{"compound": "LiYF4 (101) covered by Pb (111)", "method": "ML-r2SCAN+rVV10", "remark": "this method failed a lab check", "work of separation [J/m²]": 0.27}
{"compound": "V(110) on MgF2(110) (rutile structure)", "method": "ML-r2SCAN+rVV10", "remark": "this method failed a lab check", "work of separation [J/m²]": 0.90}
{"compound": "Zn(0001) on TiSi-ended Ti5Si3(0001) (Mn5Si3 structure)", "method": "ML-r2SCAN+rVV10", "remark": "this method failed a lab check", "work of separation [J/m²]": 2.27}
{"compound": "Sr-terminated SrZrO3 (010) covered by Cr (110)", "method": "ML-r2SCAN+rVV10", "remark": "this method failed a lab check", "work of separation [J/m²]": 1.20}
{"compound": "ZnF2 (100) covered by Ir (111)", "method": "ML-r2SCAN+rVV10", "remark": "this method failed a lab check", "work of separation [J/m²]": 0.68}
{"compound": "Cu(001) on LaScO3(100) (orthorhombic perovskite structure)", "method": "ML-r2SCAN+rVV10", "remark": "this method failed a lab check", "work of separation [J/m²]": 1.28}
{"compound": "KBr (001) covered by Au (001)", "method": "ML-r2SCAN+rVV10", "remark": "this method failed a lab check", "work of separation [J/m²]": 0.45}
{"compound": "BaSO4 (100) covered by Bi (0001)", "method": "ML-r2SCAN+rVV10", "remark": "this method failed a lab check", "work of separation [J/m²]": 0.23}
{"compound": "VC (001) covered by Hf (0001)", "method": "ML-r2SCAN+rVV10", "remark": "this method failed a lab check", "work of separation [J/m²]": 3.96}
{"compound": "MgGa2O4 (001) covered by Pb (001)", "method": "ML-r2SCAN+rVV10", "remark": "this method failed a lab check", "work of separation [J/m²]": 0.42}
{"compound": "AlF3 (10−10) covered by Pb (111)", "method": "ML-r2SCAN+rVV10", "remark": "this method failed a lab check", "work of separation [J/m²]": 0.19}
{"compound": "Zn(0001) on YF3(001) (β-YF3 structure)", "method": "ML-r2SCAN+rVV10", "remark": "this method failed a lab check", "work of separation [J/m²]": 0.44}
{"compound": "ThO2 (110) covered by Na (110)", "method": "ML-r2SCAN+rVV10", "remark": "this method failed a lab check", "work of separation [J/m²]": 0.78}
{"compound": "Sn(100) on GeO2(110) (rutile structure)", "method": "ML-r2SCAN+rVV10", "remark": "this method failed a lab check", "work of separation [J/m²]": 0.95}
{"compound": "NiAl(110) on N-ended Ti3AlN(001) (antiperovskite structure)", "method": "ML-r2SCAN+rVV10", "remark": "this method failed a lab check", "work of separation [J/m²]": 2.69}
{"compound": "Au(001) on Mo5Si3(101) (W5Si3 structure)", "method": "ML-r2SCAN+rVV10", "remark": "this method failed a lab check", "work of separation [J/m²]": 3.05}
{"compound": "NaCl (110) covered by Pd (111)", "method": "ML-r2SCAN+rVV10", "remark": "this method failed a lab check", "work of separation [J/m²]": 0.70}
{"compound": "Ti2N (111) covered by Pd (001)", "method": "ML-r2SCAN+rVV10", "remark": "this method failed a lab check", "work of separation [J/m²]": 4.10}
{"compound": "Co(0001) on CuAlO2(01−12) (delafossite structure)", "method": "ML-r2SCAN+rVV10", "remark": "this method failed a lab check", "work of separation [J/m²]": 1.45}
{"compound": "Ir(001) on Mo2B(101) (CuAl2 structure)", "method": "ML-r2SCAN+rVV10", "remark": "this method failed a lab check", "work of separation [J/m²]": 5.75}
{"compound": "La(001) on IrSi(011) (MnP structure)", "method": "ML-r2SCAN+rVV10", "remark": "this method failed a lab check", "work of separation [J/m²]": 3.36}
{"compound": "Al3Sc(111) on MgB-ended MgB2(10−14) (aluminium diboride structure)", "method": "ML-r2SCAN+rVV10", "remark": "this method failed a lab check", "work of separation [J/m²]": 2.11}
{"compound": "C-terminated WC (0001) covered by Pt3Sn (111)", "method": "ML-r2SCAN+rVV10", "remark": "this method failed a lab check", "work of separation [J/m²]": 3.85}
{"compound": "Ta2O5 (110) covered by Ni (111)", "method": "ML-r2SCAN+rVV10", "remark": "this method failed a lab check", "work of separation [J/m²]": 1.39}
{"compound": "corundum-structured Al2O3 (0001) covered by Rh (111)", "method": "ML-r2SCAN+rVV10", "remark": "this method failed a lab check", "work of separation [J/m²]": 1.30}
{"compound": "LaPO4 (010) covered by Ta (110)", "method": "ML-r2SCAN+rVV10", "remark": "this method failed a lab check", "work of separation [J/m²]": 0.97}
{"compound": "Ti2N (110) covered by Sn (100)", "method": "ML-r2SCAN+rVV10", "remark": "this method failed a lab check", "work of separation [J/m²]": 2.71}
{"compound": "Co(0001) on NiSi2(110) (fluorite structure)", "method": "ML-r2SCAN+rVV10", "remark": "this method failed a lab check", "work of separation [J/m²]": 3.84}
{"compound": "C49-structured TiSi2 (001) covered by Cu (001)", "method": "ML-r2SCAN+rVV10", "remark": "this method failed a lab check", "work of separation [J/m²]": 3.20}
{"compound": "La2SiO5 (100) covered by TiN (001)", "method": "ML-r2SCAN+rVV10", "remark": "this method failed a lab check", "work of separation [J/m²]": 1.11}
{"compound": "YOF (0001) covered by Pt (111)", "method": "ML-r2SCAN+rVV10", "remark": "this method failed a lab check", "work of separation [J/m²]": 0.54}
{"compound": "LaGaO3 (100) covered by NiAl (110)", "method": "ML-r2SCAN+rVV10", "remark": "this method failed a lab check", "work of separation [J/m²]": 1.51}